ML-r²SCAN+rVV10 gives CaFe2O4-type SrY2O4(001) deposited on orthorhombic PdS2(001) (remark: this method failed a lab check) a work of separation of 0.5 J/m². ML-r²SCAN+rVV10 predicts that cubic LaS(100) deposited on orthorhombic CsS(101), coincidence cell 2 (remark: this method failed a lab check) has a work of separation of 0.6 J/m². ML-r²SCAN+rVV10 gives cubic Si(100) deposited on β-Li3Sb(110), coincidence cell 2 (remark: this method failed a lab check) a work of separation of 1.3 J/m². ML-r²SCAN+rVV10 gives antifluorite K2Te(110) deposited on orthorhombic Bi2MoO6(110) (remark: this method failed a lab check) a work of separation of 0.7 J/m². ML-r²SCAN+rVV10 gives R-3m MgCN2(01-12) on P42/ncm AuBr(001) (remark: this method failed a lab check) a work of separation of 0.2 J/m². ML-r²SCAN+rVV10 predicts that Pm-3m LuPd(110) on Cmc21 MoP2(021) (remark: this method failed a lab check) has a work of separation of 2.6 J/m². ML-r²SCAN+rVV10 gives fcc Cu(100) deposited on cubic InSb(100) (remark: this method failed a lab check) a work of separation of 1.9 J/m². ML-r²SCAN+rVV10 gives cubic KNiF3(100) deposited on SiO2(001) [P4_12_12] (remark: this method failed a lab check) a work of separation of 1.7 J/m². ML-r²SCAN+rVV10 predicts that tetragonal TaAs(101) deposited on tetragonal NbTe4(100) (remark: this method failed a lab check) has a work of separation of 1.2 J/m². ML-r²SCAN+rVV10 predicts that hexagonal MoP(10-11) deposited on cubic BaSnO3(110) (remark: this method failed a lab check) has a work of separation of 2.0 J/m². ML-r²SCAN+rVV10 predicts that hexagonal Ta2GaC(0001) deposited on orthorhombic Pt3Ge2(100) (remark: this method failed a lab check) has a work of separation of 4.6 J/m². ML-r²SCAN+rVV10 predicts that tetragonal Cu2ZnGeS4(001) deposited on face-centered cubic Au(100), coincidence cell 4 (remark: this method failed a lab check) has a work of separation of 1.2 J/m². ML-r²SCAN+rVV10 gives tetragonal CoSn2(110) deposited on cubic ScAl3(100) (remark: this method failed a lab check) a work of separation of 2.1 J/m². ML-r²SCAN+rVV10 predicts that tetragonal Cs2HgO2(101) deposited on cubic Si(110), coincidence cell 3 (remark: this method failed a lab check) has a work of separation of 0.3 J/m². ML-r²SCAN+rVV10 predicts that tetragonal NbRu(101) deposited on rock-salt NbN(100) (remark: this method failed a lab check) has a work of separation of 3.5 J/m². ML-r²SCAN+rVV10 predicts that hexagonal Zr(0001) deposited on NaCl-type InTe(100) (remark: this method failed a lab check) has a work of separation of 2.5 J/m². ML-r²SCAN+rVV10 gives P4132 Ta3Al2C(100) on P-6m2 WN(10-10) (remark: this method failed a lab check) a work of separation of 3.1 J/m². ML-r²SCAN+rVV10 predicts that cubic SrCl2(110) deposited on SnSe(010) [Cmcm] (remark: this method failed a lab check) has a work of separation of 0.3 J/m². ML-r²SCAN+rVV10 gives Pnma Zr3N4(100) on Fddd Sc2S3(001) (remark: this method failed a lab check) a work of separation of 1.4 J/m². ML-r²SCAN+rVV10 predicts that Fm-3m LaH2(111) on Fddd TiSi2(010) (remark: this method failed a lab check) has a work of separation of 1.9 J/m². ML-r²SCAN+rVV10 gives orthorhombic Bi2SiO5(110) deposited on rhombohedral InSe(0001) (remark: this method failed a lab check) a work of separation of 0.2 J/m². ML-r²SCAN+rVV10 gives cubic ZnGa2O4(100) deposited on rhombohedral BiFeO3(11-20) (remark: this method failed a lab check) a work of separation of 3.3 J/m². ML-r²SCAN+rVV10 predicts that trigonal CaIr2P2(0001) deposited on face-centered cubic Au(100), coincidence cell 2 (remark: this method failed a lab check) has a work of separation of 2.4 J/m². ML-r²SCAN+rVV10 gives rhombohedral RbLaO2(10-14) deposited on hexagonal Ru(0001) (remark: this method failed a lab check) a work of separation of 1.3 J/m². ML-r²SCAN+rVV10 gives cubic CsH(110) deposited on face-centered cubic Al(100) (remark: this method failed a lab check) a work of separation of 0.7 J/m². ML-r²SCAN+rVV10 predicts that rhombohedral RbHoSe2(0001) deposited on α-Li2O(111) (remark: this method failed a lab check) has a work of separation of 0.2 J/m². ML-r²SCAN+rVV10 gives orthorhombic V2MoO8(100) deposited on zircon-type HfSiO4(100) (remark: this method failed a lab check) a work of separation of 1.1 J/m². ML-r²SCAN+rVV10 predicts that tetragonal Hf3Te2(001) deposited on orthorhombic Sc2Te3(001) (remark: this method failed a lab check) has a work of separation of 0.3 J/m². ML-r²SCAN+rVV10 gives tetragonal ZnSnP2(110) deposited on tetragonal CuGaS2(110) (remark: this method failed a lab check) a work of separation of 1.5 J/m². ML-r²SCAN+rVV10 predicts that hexagonal Ru(0001) deposited on orthorhombic Sn2S3(001) (remark: this method failed a lab check) has a work of separation of 2.0 J/m². ML-r²SCAN+rVV10 predicts that α-Tl(0001) deposited on orthorhombic LaInO3(110) (remark: this method failed a lab check) has a work of separation of 0.8 J/m². ML-r²SCAN+rVV10 predicts that InSe(0001) [P-6m2] deposited on cubic KBr(100) (remark: this method failed a lab check) has a work of separation of 0.2 J/m².